Approximate values from a learned model for materials that may not exist (not first-principles results):

ML-r2SCAN gives amorphous B34Hf27N29O10 (density 2.638 g/cm³) (remark: a learned potential made the glass) a zero-frequency dielectric constant of 16. ML-r2SCAN gives amorphous B0.58Hf0.28Al0.14O0.656N0.656 (remark: a learned potential made the glass) a zero-frequency dielectric constant of 10. ML-r2SCAN gives amorphous 80.2SnO2-19.8In2O3 (mol%) (remark: a learned potential made the glass) a zero-frequency dielectric constant of 15. ML-r2SCAN gives amorphous As11S84Se5 (remark: a learned potential made the glass) a zero-frequency dielectric constant of 5.5. ML-r2SCAN gives amorphous Si42H46O12 at 2.088 g/cm³ (remark: a learned potential made the glass) a zero-frequency dielectric constant of 8. ML-r2SCAN gives amorphous 27.1Al2O3-26.3B2O3-16.1P2O5-30.5SiO2 (mol%) (remark: a learned potential made the glass) a zero-frequency dielectric constant of 4.4. ML-r2SCAN gives amorphous Si54Ni24N22 (density 3.434 g/cm³) (remark: a learned potential made the glass) a zero-frequency dielectric constant of 16. ML-r2SCAN gives amorphous Ni57Sc27La11Ta5 oxide (remark: a learned potential made the glass) a zero-frequency dielectric constant of 17. ML-r2SCAN gives amorphous 80.2Ta2O5-19.8TeO2 (mol%) (remark: a learned potential made the glass) a zero-frequency dielectric constant of 20. ML-r2SCAN predicts that amorphous Si39Ta31Ti30 oxide (remark: a learned potential made the glass) has a zero-frequency dielectric constant of 11. ML-r2SCAN predicts that amorphous 96Al2O3-4Na2O (mol%) (remark: a learned potential made the glass) has a zero-frequency dielectric constant of 8. ML-r2SCAN gives amorphous 52.7B2O3-24.4SiO2-22.9MgO (mol%) (remark: a learned potential made the glass) a zero-frequency dielectric constant of 4.4. ML-r2SCAN gives amorphous Te76P17Ta7 oxide (remark: a learned potential made the glass) a zero-frequency dielectric constant of 21. ML-r2SCAN gives amorphous 43.7GeO2-16.6Nb2O5-15.9La2O3-23.8PbO (mol%) (remark: a learned potential made the glass) a zero-frequency dielectric constant of 18. ML-r2SCAN gives amorphous Al33Te67 (remark: a learned potential made the glass) a zero-frequency dielectric constant of 14. ML-r2SCAN gives amorphous 58.2ZnO-22In2O3-19.9Ga2O3 (mol%) (remark: a learned potential made the glass) a zero-frequency dielectric constant of 14. ML-r2SCAN predicts that amorphous 61SiO2-18ZrO2-14CaO-7ZnO (mol%) (remark: a learned potential made the glass) has a zero-frequency dielectric constant of 8. ML-r2SCAN predicts that amorphous Ti54Ta32Al14 oxide (remark: a learned potential made the glass) has a zero-frequency dielectric constant of 22. ML-r2SCAN gives amorphous Ge27Te27Se22S24 (remark: a learned potential made the glass) a zero-frequency dielectric constant of 11. ML-r2SCAN predicts that amorphous Hf46Sc27Ni27 oxide (remark: a learned potential made the glass) has a zero-frequency dielectric constant of 19. ML-r2SCAN gives amorphous Zn42Au35Ga23 oxide (remark: a learned potential made the glass) a zero-frequency dielectric constant of 14. ML-r2SCAN gives amorphous 58.7Al2O3-30.2SrO-11.1SiO2 (mol%) (remark: a learned potential made the glass) a zero-frequency dielectric constant of 9. ML-r2SCAN predicts that amorphous Cr45B33P22 oxide (remark: a learned potential made the glass) has a zero-frequency dielectric constant of 8. ML-r2SCAN gives amorphous B82H18 (density 2.391 g/cm³) (remark: a learned potential made the glass) a zero-frequency dielectric constant of 15.